Estimated by a model fitted to DFT

| formula | method | remark | work of separation [J/m²] |
|---|---|---|---|
| cubic PdCu₃ (100)/cubic TiIr₃ (100) interface | ML-predicted r2SCAN+rVV10 | - | 5.21 |
| hexagonal Cd (10-10)/rhombohedral Ba₃As₂O₈ (0001) interface | ML-predicted r2SCAN+rVV10 | this method failed a lab check: work of separation | 0.41 |
| P2/c LuTaO4(010) on P63/mmc LaSeF(0001) | ML-predicted r2SCAN+rVV10 | - | 0.78 |
| cubic FeNi₃ (100)/hexagonal CdS (11-20) interface | ML-predicted r2SCAN+rVV10 | this method failed a lab check: work of separation | 2.3 |
| hexagonal Hf₂S (0001)/cubic AlAs (100) interface | ML-predicted r2SCAN+rVV10 | this method failed a lab check: work of separation | 2.79 |
| hexagonal TaB₂ (0001)/cubic BaMoO₃ (110) interface | ML-predicted r2SCAN+rVV10 | - | 2.71 |
| bcc Cs (110)/rhombohedral PdCoO₂ (01-12) interface | ML-predicted r2SCAN+rVV10 | - | 1.12 |
| P213 PtAl(100) on Cmcm V2B3(010) | ML-predicted r2SCAN+rVV10 | - | 3.75 |